{"compound": "indium tribromide (InBr3)", "space_group": "#62", "method": "ML-r2SCAN+rVV10 shifted to the HSE06 gap", "Abbe's number": 19.5}
{"compound": "LaSc2Bi3O9", "space_group": "#5", "method": "ML-r2SCAN+U shifted to the HSE06 gap", "Abbe's number": 21.7}
{"compound": "CaTaO4", "space_group": "#65", "method": "ML-r2SCAN shifted to the HSE06 gap", "Abbe's number": 11.4}
{"compound": "CuZn(SeO3)2", "space_group": "P21/c", "method": "ML-r2SCAN shifted to the HSE06 gap", "Abbe's number": 27.3}
{"compound": "Tb2Sn2O7", "space_group": "Fd-3m", "method": "ML-r2SCAN shifted to the HSE06 gap", "Abbe's number": 44.0}
{"compound": "Cu4Re9O13", "space_group": "#160", "method": "ML-r2SCAN+U shifted to the HSE06 gap", "Abbe's number": 7.5}
{"compound": "BaLa2Si2O8", "space_group": "#14", "method": "ML-r2SCAN shifted to the HSE06 gap", "Abbe's number": 55.8}
{"compound": "BaLaReN4", "space_group": "P21/m", "method": "ML-r2SCAN shifted to the HSE06 gap", "Abbe's number": 14.2}